# Surrogate-model predictions for real and hypothetical materials (not simulated directly)

## Y2O2Te in I4/mmm
ML-DFT-r2SCAN results
hole effective mass along the c axis: 4 m₀

## K2Li3CoO4 in Pnnm
ML-r2SCAN+U results
hole effective mass along the c axis: 14 m₀

## Fr1 K1 O3 Pb1 in Cmcm
ML-DFT-r2SCAN results
hole effective mass along the c axis: 2.3 m₀

## Nb4 Ni5 Sb5 in I-4
ML-DFT-r2SCAN results
hole effective mass along the c axis: 2.7 m₀

## As1 Na3 in P63/mmc
ML-r2SCAN+rVV10 results
hole effective mass along the c axis: 4 m₀

## Ca1 Hf2 N4 Zn1 in Cmcm
ML-DFT-r2SCAN results
hole effective mass along the c axis: 0.7 m₀

## KHgIrCl6 in P312
ML-r2SCAN+rVV10 results
hole effective mass along the c axis: 10 m₀

## Li3FeO3 in P32
ML-r2SCAN+rVV10 results
hole effective mass along the c axis: 11 m₀

## KHgPuSe3 in Cmcm
ML-r2SCAN+rVV10 results
hole effective mass along the c axis: 1.8 m₀

## Br6 Gd1 K1 Na2 in R3
ML-r2SCAN+rVV10 results
hole effective mass along the c axis: 7 m₀

## Ca3 Hf2 O7 in Cmc21
ML-DFT-r2SCAN results
hole effective mass along the c axis: 5 m₀

## As6 Nb2 O19 Sc1 Y1 in Pc
ML-DFT-r2SCAN results
hole effective mass along the c axis: 4 m₀

## Bi3 C6 Cd1 Cs1 N6 in P-1
ML-DFT-r2SCAN results
hole effective mass along the c axis: 0.7 m₀

## Cl4 F2 Ga1 Y1 in R-3m
ML-DFT-r2SCAN results
hole effective mass along the c axis: 5 m₀

## Al2 Nd1 O8 Sb1 in Cmmm
ML-DFT-r2SCAN results
hole effective mass along the c axis: 2.0 m₀

## C21H10BrClMnNO4 in P-1
ML-r2SCAN+rVV10 results
hole effective mass along the c axis: 10 m₀